Machine-learning estimates, not calculations

Q: What does surrogate HSE06 give for Ga substituting for C next to an extra, interstitial F atom in 4H-SiC [P63mc]?
A: The energy released by the reaction Ga_C(-1) + F_i(+1) → Ga_C–F_i(0) is 1.57 eV.

Q: What does ML-estimated HSE06 give for a nearest-neighbor pair of a Fe atom at an interstitial site and S replacing an O atom in α-quartz SiO2?
A: The pair binding energy (S_O(0) + Fe_i(-1) → S_O–Fe_i(-1)) is 0.58 eV.

Q: What does ML-predicted HSE06 give for the first-neighbour pair formed by Be at a site normally held by Ge and one Ga atom in place of a host Ge atom in germanium?
A: The binding energy (positive if they attract) (between neutral defects) is -0.23 eV.

Task: estimate the ML-HSE06 hybrid DFT result for interstitial F next to interstitial vanadium (V, which isn't a vacancy) in monoclinic HfO2 [P21/c].
Answer: E_b (positive = bound) for F_i′ + vanadium_i^••• -> (F_i-vanadium_i)^•• 1.1 eV

Task: estimate the ML-estimated HSE06 result for a complex of Cu at an interstitial site and a single As atom replacing N at nearest-neighbour separation in wurtzite GaN [P63mc].
Answer: binding energy for As_N(0) + Cu_i(+1) → As_N–Cu_i(+1) 0.33 eV

Q: What does ML-estimated HSE06 give for Sn occupying one Al site adjacent to the La-on-Al substitution in alpha-Al2O3 [R-3c]?
A: The complex binding energy, La_Al(0) + Sn_Al(+1) → La_Al–Sn_Al(+1) is 0.23 eV.

Task: estimate the ML-estimated HSE06 result for a complex of germanium at a zinc site and substitutional tungsten on the indium sublattice in crystalline InGaZnO4, with Ga and Zn ordered in rows.
Answer: charge-neutral pair binding energy -0.51 eV